Machine-learning estimates, not calculations

estimated HSE06 gives Ba on Ga's site next to Mg on Zn's site in InGaZnO4 [P2/m] (an ordered alloy) a complex binding energy with E_F at the valence band's top of 0.12 eV.
estimated HSE06 gives a complex of the Zn-on-Al substitution and the Sc_Al substitutional defect at nearest-neighbour separation in α-Al2O3 (remark: shallow levels aren't counted) an energy of the +1/0 transition below the conduction band bottom of 7.52 eV.
ML-estimated HSE06 gives a nearest-neighbor pair of zinc at a silicon site and barium on the silicon site in silicon a complex binding energy for total charge 0 of 2.5 eV.
ML-HSE06 gives the Mn_Al-Sb_Al pair in wurtzite AlN (remark: shallow levels aren't counted) a location of ε(+2/+1) above the valence band edge of 1.26 eV.
ML-estimated HSE06 gives Ca on Hf's site next to Mn on Hf's site in monoclinic HfO2 a fixed-charge binding energy for Ca_Hf(-2) + Mn_Hf(-2) → Ca_Hf–Mn_Hf(-4) of -0.75 eV.
ML-estimated HSE06 gives C_i, q = +2 in ZnTe (zinc-blende) a kinetic barrier to long-range diffusion of 0.86 eV.
ML-HSE06 gives a complex of Cl replacing an O atom and interstitial F in β-Ga2O3 [C2/m] a binding energy (positive if they attract) (Cl_O(+1) + F_i(0) → Cl_O–F_i(+1)) of 0.27 eV.
ML-HSE06 gives one C atom in place of a host O atom immediately neighbouring the Sr-on-La substitution in hexagonal La2O3 [P-3m1] (remark: shallow levels aren't counted) a transition level below conduction band (+5/+3) of 2.66 eV.